Approximate values from a learned model for materials that may not exist (not first-principles results)

formula	space group	case	method	remark	result
trigonal Pu3Ag2Te2	No. 143	-	ML-r2SCAN+rVV10	-	predicted E_gap 0.00 eV
film of Cd(0001) on La2SiO5(100) (X1 oxyorthosilicate type)	-	-	ML-r2SCAN+rVV10 with HSE06 band edges	-	n-type SBH 2.55 eV
amorphous Bi2O3–MgO (38.9 mol% Bi2O3, 61.1 mol% MgO)	-	-	ML-r2SCAN+rVV10	a learned potential made the glass	Young's modulus E 61 GPa
orthorhombic Ti3Sn7O20	No. 65	substitutional Sb impurity at the Sn site	ML-hybrid DFT (HSE06)	further charges may be stable	donor level (+/0) above Ev 3.09 eV
tetragonal BaIrGe3	No. 107	-	ML-DFT (r2SCAN)	-	predicted E_gap 0.00 eV
monoclinic Sr8Pd4Ru3Pt20	No. 8	-	ML-DFT (r2SCAN)	-	bare plasma frequency ωpl 2.51 eV
P0.6Mg0.4O1.9/GaN stack	-	-	ML-r2SCAN with hybrid band edges	a learned potential made the glass; this method failed a lab check	conduction band offset ΔEc (positive if lower in GaN) 4.14 eV
Mo2NiSe7	C2/m	neutral Ni vacancy, Ni-rich	ML-r2SCAN+rVV10	-	formation energy E_f 1.90 eV
CaF2(111) [Fm-3m] with a NdSe(100) [Fm-3m] overlayer	-	-	ML-r2SCAN+rVV10	this method failed a lab check	W_sep 0.46 J/m2
amorphous Ge15As18Se67	-	-	ML-r2SCAN+rVV10	a learned potential made the glass	Young's modulus E 13.7 GPa
monoclinic FrLa6CuAg2I4O22	No. 5	-	ML-DFT (r2SCAN)	-	conduction-band effective mass 2.33 m0
β-(InxGa1−x)2O3 (x = 0.25)–β-Ga2O3 heterointerface on a (010) β-Ga2O3 substrate	-	-	an ML model of a dielectric-dependent hybrid + spin-orbit coupling	this method failed a lab check	conduction band offset ΔEc (positive if lower in β-In0.5Ga1.5O3) 0.50 eV
amorphous HfO2–SiO2–B2O3 (56 mol% HfO2, 34.1 mol% SiO2, 9.9 mol% B2O3)	-	-	ML-r2SCAN+rVV10	a learned potential made the glass	Young's modulus E 93 GPa
monoclinic Na4SeO5(001) surface	No. 15	from the bulk band edges	ML-DFT (r2SCAN)	-	ionization energy 3.82 eV
film of Ag(001) on SiC(11−20) (4H structure)	-	-	ML-r2SCAN+rVV10 with HSE06 band edges	-	n-type SBH 1.52 eV
NaHo(SO4)2	P-4n2	-	ML-DFT (r2SCAN)	-	hole effective mass 6.5 m0
fcc Os	-	isolated Mn solute atom	ML-DFT (r2SCAN)	-	enthalpy of solution from the pure element 0.06 eV
W	-	isolated Pt solute atom	ML-DFT (r2SCAN)	-	enthalpy of solution from the pure element 0.93 eV
film of Sn(100) on Si2N2O(110) (sinoite type)	-	-	ML-r2SCAN+rVV10 with HSE06 band edges	-	n-type SBH 4.21 eV
rhombohedral GeSbS3	No. 148	-	ML-r2SCAN+rVV10	without LO-TO splitting	top zone-centre optical mode 406 cm^-1
amorphous Ge35As4Sb14Se47 (at.%)	-	-	ML-r2SCAN+D3	a learned potential made the glass	predicted band gap (tail states excluded) 1.34 eV
orthorhombic Sn2AsO2N3	No. 63	substitutional Al impurity at the Sn site	an ML model of the study of a defect (r2SCAN, against HSE06's band edges)	further charges may be stable	ΔEf of the defect at midgap under optimal growth conditions for its formation 2.37 eV
monoclinic BeCd2S3	No. 9	substitutional Li impurity at the Cd site	ML-r2SCAN+rVV10 with HSE06 band edges	further charges may be stable	acceptor level (0/-) above Ev 0.39 eV
amorphous Te62W38 oxide	-	-	ML-r2SCAN+rVV10	a learned potential made the glass	ΔEf -1.58 eV per atom
monoclinic Bi3FeAlS7	No. 10	evaluated at temperature T = 300 K	ML-DFT (r2SCAN)	-	monoisotopic lattice thermal conductivity 1.09 W/mK
In0.5625Al0.1875Ga0.25As–InxAl1−xP (x = 0.625) heterointerface on a (110) GaAs substrate	-	-	ML-HSE06 + spin-orbit coupling	this method failed a lab check	valence band offset ΔEv (positive if lower in In0.625Al0.375P) 0.72 eV
amorphous HfO2–ZrO2–TiO2–Y2O3 (65.3 mol% HfO2, 26.5 mol% ZrO2, 6.1 mol% TiO2, 2 mol% Y2O3)	-	-	ML-r2SCAN with HSE06's shift	a learned potential made the glass; this method failed a lab check	predicted E_Tauc 4.63 eV
monoclinic PdHgSBr	No. 11	-	ML-hybrid DFT (HSE06)	-	E_form -0.35 eV per atom
SrHfO3/BaTiO3 on BaTiO3(001)	-	-	an ML model of a dielectric-dependent hybrid + spin-orbit coupling	this method failed a lab check	conduction band offset ΔEc (positive if lower in SrHfO3) -2.39 eV
rhombohedral AlS	No. 160	-	ML-hybrid DFT (HSE06)	-	predicted E_gap 2.17 eV
orthorhombic Ag3TaTe3Se	No. 36	substitutional C impurity at the Ta site, at the allowed chemical potentials that minimize its formation energy	ML-r2SCAN+rVV10 with HSE06 band edges	further charges may be stable	defect formation energy with EF halfway between the VBM and CBM 2.82 eV
VTe2–ML MoTe2 interface	-	-	ML-r2SCAN+rVV10	-	unrelaxed W_sep 0.31 J/m2